Cs4TiSiAs4 in I222 | ML-evGW0 | estimated E_gap 1.98 eV